amorphous Ge₁₂As₁₅Te₃₃Se₄₀ by ML-r2SCAN+rVV10 (remark: a learned potential made the glass) => E-modulus 16.2 GPa